Estimated by a model fitted to DFT

TiN(001) on HfGeO4(112) (scheelite structure)
functional: surrogate r2SCAN+rVV10
remark: this method failed a lab check: a work of adhesion's change between two substrates
W_sep: 2.3 J/m^2